Learned estimates of DFT results

compound; symmetry; case; method; result
MgMn3AlSn9Ir7(21-30) surface; #186; -; ML-DFT (r2SCAN); r2SCAN-calculated adsorption energy E_ads for H2O -0.8 eV
Y2Ag3Au14(102) surface; #123; -; ML-RPBE; DFT-RPBE adsorption energy E_ads of N 1.2 eV
Fe2ZrTe3(100) surface; #12; -; an ML model of the study of adsorption in HSE06 (starting from r2SCAN+rVV10's structures); sulfur adsorption energy calculated with the HSE06 hybrid functional 0.2 eV
HfRu; Pm-3m; (110) surface; ML-DFT (r2SCAN); fluorine adsorption energy calculated with the r²SCAN functional -2.3 eV
V2Cr7Ni14S31(100) surface; #69; -; ML-DFT (r2SCAN); r2SCAN-calculated adsorption energy E_ads for OOH 3.6 eV
InBP2(010) surface; #26; -; ML-RPBE; DFT-RPBE adsorption energy E_ads of H 0.2 eV
Hf2InC; P63/mmc; (11-22) surface; an ML model of the study of adsorption in HSE06 (starting from r2SCAN's structures); CO adsorption energy (HSE06) -2.3 eV
Na6CdF8(111) surface; #225; -; an ML model of the study of adsorption in HSE06 (starting from r2SCAN's structures); CO adsorption energy (HSE06) -0.4 eV
Rh2ZnIn5(101) surface; #84; -; an ML model of the study of adsorption in HSE06+D4 (starting from r2SCAN's structures); OH adsorption energy (HSE06+D4) -0.5 eV
V2CoGe3; P4mm; (001) surface; ML-DFT (r2SCAN); oxygen adsorption energy calculated with the r²SCAN functional 0.3 eV
Ti5LaSb2(100) surface; #140; -; ML-RPBE; *CO adsorption energy ΔE from RPBE -3.1 eV
Pt5Zn2As(110) surface; #139; -; ML-RPBE; DFT-RPBE adsorption energy E_ads of H -0.3 eV
SmZrPt6; Fm-3m; (100) surface; ML-RPBE; DFT-RPBE adsorption energy E_ads of Cl -1.6 eV
ordered Ba0.5Sr1.5NbGaO6(110) surface; #63; -; ML-RPBE; DFT-RPBE adsorption energy E_ads of H 0.1 eV
Ni5Be4Ge(110) surface; #123; -; ML-DFT (r2SCAN); r2SCAN-calculated adsorption energy E_ads for CO -1.8 eV
Hf4Mg3NiP7; Amm2; (100) surface; ML-RPBE; DFT-RPBE adsorption energy E_ads of C 3.0 eV
Ca4HfPd3; I4/mcm; (100) surface; an ML model of the study of adsorption in HSE06 (starting from r2SCAN's structures); hydrogen adsorption energy calculated with the HSE06 hybrid functional -0.8 eV
Rb3Ti16NbC12N8(001) surface; #12; -; ML-RPBE; DFT-RPBE adsorption energy E_ads of N 1.5 eV
Al2Si2O7(113) surface; #43; -; an ML model of the study of adsorption in HSE06 (starting from r2SCAN's structures); fluorine adsorption energy calculated with the HSE06 hybrid functional 0.8 eV
Sc2Sb(001) surface; #129; -; ML-RPBE; DFT-RPBE adsorption energy E_ads of H 0.2 eV
Pd5HgSe(001) surface; #123; -; ML-RPBE; DFT-RPBE adsorption energy E_ads of Cl -0.3 eV
MgNi5As4(110) surface; #76; -; ML-DFT (r2SCAN); sulfur adsorption energy calculated with the r²SCAN functional -1.1 eV
WPt12CuZn2(111) surface; #139; -; ML-RPBE; DFT-RPBE adsorption energy E_ads of N -0.2 eV
Hf2RuGa3(10-10) surface; #194; -; an ML model of the study of adsorption in HSE06 (starting from r2SCAN's structures); OH adsorption energy (HSE06) -2.2 eV